melt-quenched amorphous Zr$_{0.5}$Y$_{0.4}$Ba$_{0.1}$O$_{1.7}$
functional: ML-r²SCAN
remark: a learned potential made the glass
zero-frequency dielectric constant: 20

melt-quenched amorphous silicon lanthanum zirconium oxynitride (La/(Si+La+Zr) = 0.1, Zr/(Si+La+Zr) = 0.04, N/(N+O) = 0.13)
functional: ML-r²SCAN
remark: a learned potential made the glass
zero-frequency dielectric constant: 6.5

melt-quenched amorphous In$_{0.47}$Ga$_{0.36}$Sn$_{0.17}$O$_x$
functional: ML-r²SCAN
remark: a learned potential made the glass
zero-frequency dielectric constant: 14

amorphous Zn43Al31Ge26 oxide
functional: ML-r²SCAN
remark: a learned potential made the glass
zero-frequency dielectric constant: 10

melt-quenched amorphous Pb$_{0.78}$Si$_{0.16}$La$_{0.06}$O$_{1.19}$
functional: ML-r²SCAN
remark: a learned potential made the glass
zero-frequency dielectric constant: 18

melt-quenched amorphous Ta$_{0.5}$Bi$_{0.39}$Ga$_{0.11}$O$_2$
functional: ML-r²SCAN
remark: a learned potential made the glass
zero-frequency dielectric constant: 22

melt-quenched amorphous silicon-carbon-hydrogen (78 at.% Si, 16 at.% C and 6 at.% H, density 2.381 g/cm³)
functional: ML-r²SCAN
remark: a learned potential made the glass
zero-frequency dielectric constant: 17

melt-quenched amorphous hafnium zirconium aluminum silicon oxynitride (Zr/(Hf+Zr+Al+Si) = 0.22, Al/(Hf+Zr+Al+Si) = 0.13, Si/(Hf+Zr+Al+Si) = 0.03, N/(N+O) = 0.15)
functional: ML-r²SCAN
remark: a learned potential made the glass
zero-frequency dielectric constant: 20